Machine-learning estimates, not calculations

| Formula | Theory | Remark | Work of separation [J/m²] |
|---|---|---|---|
| cubic CoAl(110)/monoclinic Pt3Si(10-1) interface | estimated r²SCAN+rVV10 | - | 3.7 |
| orthorhombic Ti6Ge5(110)/orthorhombic TiGe2(111) interface | estimated r²SCAN+rVV10 | - | 3.2 |
| η′-Cu6Sn5(001)/α-Pt2Si(100) interface | estimated r²SCAN+rVV10 | - | 2.4 |
| tetragonal InGaSb2(001) [zincblende (100)]/TiO2(100) [P42/mnm] interface | estimated r²SCAN+rVV10 | - | 0.5 |
| tetragonal LiOH(001)/tetragonal K2PtCl4(001) interface | estimated r²SCAN+rVV10 | - | 0.3 |
| cubic AgCl(100)/tetragonal AgLaOS(001) interface | estimated r²SCAN+rVV10 | - | 1.1 |
| K(110)/CaZrO3(001) (orthorhombic perovskite structure) | estimated r²SCAN+rVV10 | this method failed a lab check: a work of adhesion's change between two substrates | 0.5 |
| tetragonal Zr5Te4(110)/orthorhombic YGe3(010) interface | estimated r²SCAN+rVV10 | - | 1.4 |
| rhombohedral ZnPdF6(01-12)/trirutile Bi2MgO6(101) interface | estimated r²SCAN+rVV10 | - | 0.8 |
| α-MoB(001)/rhombohedral Sb2Te3(0001) interface | estimated r²SCAN+rVV10 | this method failed a lab check: work of separation | 1 |
| hexagonal ScB2(0001)/cubic LuS(100) interface | estimated r²SCAN+rVV10 | - | 3.6 |
| hexagonal WC(10-10)/cubic ScNiSb(110) interface | estimated r²SCAN+rVV10 | this method failed a lab check: work of separation | 3.1 |
| α-Al(110)/cubic Laves phase ScNi2(110) interface | estimated r²SCAN+rVV10 | - | 4.3 |
| TiSi2(001) [Cmcm]/tetragonal TaP(001) interface | estimated r²SCAN+rVV10 | - | 4.2 |
| Pb(111) on YSi(010) (CrB structure) | estimated r²SCAN+rVV10 | this method has passed no lab check, and failed one on pairs that react | 1.4 |
| I4/mcm Ta2Ni(101) on I4/mcm CuAl2(101) | estimated r²SCAN+rVV10 | - | 4.8 |
| tetragonal Fe2B(211)/orthorhombic CoGe2(110) interface | estimated r²SCAN+rVV10 | - | 3.4 |
| cubic SrMg(111)/L12 ThRh3(111) interface | estimated r²SCAN+rVV10 | - | 2.9 |
| PbFCl-type BaHCl(001)/cubic In2O3(100) interface | estimated r²SCAN+rVV10 | - | 0.9 |
| Td-TaIrTe4(001)/hexagonal Sm(0001) interface | estimated r²SCAN+rVV10 | - | 1.8 |
| orthorhombic AuSn4(001)/bcc V(110) interface | estimated r²SCAN+rVV10 | - | 3 |
| Sc(0001)/Ni2Si(210) (Co2Si structure) | estimated r²SCAN+rVV10 | this method has passed no lab check, and failed one on pairs that react | 3.7 |
| P-6m2 MoP(10-11) on C2/m BaBiO3(010) | estimated r²SCAN+rVV10 | this method failed a lab check: work of separation | 2.7 |
| tetragonal MoO2(100)/orthorhombic HfSi(001) interface | estimated r²SCAN+rVV10 | - | 1.8 |